Formula; Space group; System; Theory; Remark; Result
tetragonal Ga4 Mn2 Yb1; I4/mmm, #139; (112) slab; ML-RPBE; -; adsorption energy of H by RPBE -0.2 eV
Zr2In3Pd10Pt40; I-4m2; -; ML-r²SCAN; -; mean linear thermal expansion at 300 K 9 ppm/K
ZnGeN2; Pna21; Zn migration by the interstitial mechanism, charge: 2, path: the easiest; ML-HSE06 on a learned potential's paths; -; migration barrier 0.3 eV
amorphous Bi2O3 on 4H-SiC; -; -; ML-r²SCAN with hybrid band edges; "a learned potential made the glass; this method failed a lab check"; electron barrier -0.7 eV
a-Te0.53In0.37Ga0.1O1.77; -; -; ML-r²SCAN+rVV10; a learned potential made the glass; Young's modulus 59 GPa
Sn(101)/monolayer SnSe; -; -; ML-r²SCAN+rVV10; -; unrelaxed work of separation 0.5 J/m²
cubic ZrOS (zirconium oxide sulfide); P213, #198; point defect N_S; ML-DD-RSH-CAM; further charges may be stable; transition level above valence band (+1/0) 1.1 eV
Ag(111) on Al-terminated LiAlO2(101) (γ-LiAlO2 structure); -; -; ML-r²SCAN+rVV10; this method failed a lab check; work of separation 0.9 J/m²
Li6Pd5As; P2/m; -; ML-r²SCAN; -; resistivity at 300 K 11 μΩ cm
amorphous Se21Sn9Te70; -; -; ML-r²SCAN+rVV10; a learned potential made the glass; Young's modulus 20 GPa
cubic Al2 Ge3 O12 Sr3; Ia-3d, #230; point defect H_i; an ML model of the study of a defect (r²SCAN, against HSE06's band edges); further charges may be stable; defect's formation energy in mid-gap, under the growth that favours it 0.7 eV
a-Se0.75Ta0.16Sb0.09; -; -; ML-r²SCAN+rVV10; a learned potential made the glass; density 5.5 g/cm³
cubic N4 Zn1 Zr3; Pm-3m, #221; -; ML-r²SCAN, quasi-harmonic to first order; -; mean linear thermal expansion at 300 K by r2SCAN 9 10⁻⁶/K
AgBr(100)/4H SiC(10-10); -; -; ML-r²SCAN+rVV10; this method failed a lab check; work of separation 1.6 J/m²
amorphous Hf70La30 oxynitride with 47% N; -; -; ML-r²SCAN with HSE06's shift; "a learned potential made the glass; this method failed a lab check"; estimated Tauc gap 3.2 eV
triclinic Na2 O7 P2 Pb1; P-1, #2; (01-1) slab; ML-r²SCAN; -; ionization potential 6.3 eV